Ge28.2Al5.3Sc4.6O43.3N18.6 glass by ML-DFT-HSE06 (remark: a learned potential made the glass) => predicted gap with tail states 3.74 eV